{"compound": "Ga₄CaO₇", "space_group": "P2₁/m, monoclinic", "system": "Ca-on-O antisite (Ca_O)", "method": "an ML model of the study of a defect (r²SCAN, against HSE06's band edges, with one trapped carrier's self-interaction removed)", "remark": "further charges may be stable", "formation energy of the defect with the Fermi level at mid-gap, under growth conditions that favour it [eV]": 0.94}
{"compound": "SmKS₂", "space_group": "R3̄m, rhombohedral", "system": "P incorporated on the S sublattice (P_S), at the chemical potential limit most favorable to the defect", "method": "ML-r²SCAN+rVV10 with HSE06 band edges", "remark": "further charges may be stable", "E_form (EF at midgap) [eV]": 1.39}
{"compound": "B₄As₃S₄", "space_group": "P3̄, trigonal", "system": "interstitial H atom (Hᵢ)", "method": "an ML model of the study of a defect (r²SCAN+rVV10, against HSE06's band edges)", "remark": "further charges may be stable", "formation energy of the defect with the Fermi level at mid-gap, under growth conditions that favour it [eV]": 1.77}
{"compound": "lanthanum gallium garnet (La₃Ga₅O₁₂)", "space_group": "Ia3̄d, cubic", "system": "interstitial H atom (Hᵢ)", "method": "an ML model of the study of a defect (r²SCAN, against HSE06's band edges)", "remark": "further charges may be stable", "formation energy of the defect with the Fermi level at mid-gap, under growth conditions that favour it [eV]": 0.38}
{"compound": "MgB7", "space_group": "Imma", "system": "Zn on B's site", "method": "an ML model of the study of a defect (r²SCAN, against HSE06's band edges)", "remark": "further charges may be stable", "formation energy of the defect with the Fermi level at mid-gap, under growth conditions that favour it [eV]": 3.86}
{"compound": "Ca4SeS3", "space_group": "Pm-3m", "system": "P on S's site", "method": "an ML model of the study of a defect (r²SCAN+rVV10, against HSE06's band edges, with one trapped carrier's self-interaction removed)", "remark": "further charges may be stable", "formation energy of the defect with the Fermi level at mid-gap, under growth conditions that favour it [eV]": 0.83}
{"compound": "strontium selenite (SrSeO₃)", "space_group": "P2₁/m, monoclinic", "system": "La incorporated on the Sr sublattice (La_Sr), at the chemical potential limit most favorable to the defect", "method": "ML-r²SCAN with HSE06 band edges", "remark": "further charges may be stable", "E_form (EF at midgap) [eV]": 0.35}
{"compound": "ordered Mg₀.₅Zn₀.₅Se", "space_group": "Cm, monoclinic", "system": "S incorporated on the Se sublattice (S_Se), at the chemical potential limit most favorable to the defect", "method": "ML-r²SCAN+rVV10 with HSE06 band edges", "remark": "further charges may be stable", "E_form (EF at midgap) [eV]": 0.14}